Neural-network predictions for materials that may not exist

1. Sb(0001) on Hf-terminated orthorhombic perovskite-structured SrHfO3(010): ML-r2SCAN+rVV10 with HSE06 band edges electron barrier 3.36 eV
2. Al2PtS4Cl8 (C2/m): ML-r2SCAN+rVV10 bulk modulus 13.1 GPa
3. amorphous Ge12In11S77: ML-r²SCAN (remark: a learned potential made the glass) static dielectric constant 8.2
4. TlMgPO4·6H2O (Pmn2_1): ML-r2SCAN+rVV10 bulk modulus 35.8 GPa
5. Sr3MgS3F5 (P6_3mc): ML-r²SCAN (remark: without LO-TO splitting) highest zone-center phonon frequency 553 cm-1
6. Ti2WGa (P4/mmm), W_Ti–Ti_W double antisite, charge: 0: ML-r²SCAN energy to exchange two nearby atoms 0.60 eV
7. Rb(O2)4 (P1): ML-r2SCAN+rVV10 hole mass 3.02 m_e
8. junction between In0.25Al0.125Ga0.625As and AlAsSb (Sb content 62.5%), coherently strained to (001)-oriented GaAs: ML-HSE06+SOC (remark: this method failed a lab check) electron barrier from the first layer into the second 0.13 eV
9. BaNiF6 (R-3): ML-r²SCAN bulk modulus 48.4 GPa
10. V3Ag (Pm-3n), neutral vacant Ag site, under silver-rich conditions: ML-r²SCAN formation energy 2.13 eV
11. NaSrBiSe3 (P21/m): ML-HSE estimated band gap 2.12 eV
12. Sn2P2O9/SiGe stack: ML-r2SCAN with hybrid band edges (remark: a learned potential made the glass; this method failed a lab check) electron barrier 0.70 eV
13. LaTa(PO4)2(SO4) (Cc): ML-r²SCAN mean electron effective mass 5.5 m_e
14. NaZnVF6 (P-31c), (2-1-14) surface, from the bulk band edges: ML-r2SCAN+U ionization energy 6.46 eV
15. RbAgF5 (Cmce), substitutional Al on the Ag site: ML-r2SCAN with HSE06 band edges (remark: further charges may be stable) transition level above valence band (0/-1) 1.62 eV
16. Ca4Te3S (P4/mmm): ML-r2SCAN and r2SCAN+rVV10 electronic permittivity 5.63
17. monolayer MoS2 in contact with V(110): ML-r2SCAN+rVV10 unrelaxed work of separation 2.55 J/m²
18. monolayer MoSSe (Se side down) in contact with Ti3C2Cl2: ML-r2SCAN+rVV10 unrelaxed work of separation 0.29 J/m²
19. amorphous As28Se72: ML-r2SCAN+D3 (remark: a learned potential made the glass) formation energy 0.01 eV/atom
20. junction between InGaP (In content 87.5%) and AlGaAs (Al content 18.75%), coherently strained to (001)-oriented AlAs: ML-HSE06+SOC (remark: this method failed a lab check) hole barrier from the first layer into the second -0.23 eV
21. FrAcO2 (P6_3/mmc): ML-HSE06 with spin-orbit coupling where it matters, over all directions mean electron effective mass 0.39 m_e
22. amorphous As10Ga8S15Se32Si35: ML-r2SCAN+D3 (remark: a learned potential made the glass) formation energy -0.33 eV/atom
23. K4Pr2Se3S4 (P2): ML-r²SCAN electronic permittivity by r2SCAN 4.98
24. Cs3Mg8BiP6 (P-1): ML-r2SCAN+rVV10 hole mass 1.25 m_e
25. RhBr2 (C2/m): ML-r2SCAN+U+rVV10 hole mass 1.86 m_e
26. Ba2CuWO6 (C2/m): ML-r2SCAN+U bulk modulus 114 GPa
27. Zr2Ba4Ag2Sn21 (Cm): ML-r2SCAN+rVV10 formation energy -0.32 eV/atom
28. Mn2VAs (Fm-3m), paired As-on-V and V-on-As antisites, charge: 0: ML-r²SCAN energy to exchange two nearby atoms 1.46 eV
29. interface between BiTi and HfO2: ML-r²SCAN (remark: a learned potential made the glass) unrelaxed work of separation 1.23 J/m²
30. InTaO3 (R-3): ML-r2SCANh electronic permittivity 4.83
31. BaSb2F12 (P-1): ML-GW (G0W0@r2SCAN) estimated band gap 9.96 eV
32. amorphous Hf0.7Lu0.3O1.85: ML-r2SCAN+rVV10 (remark: a learned potential made the glass) formation energy -3.76 eV/atom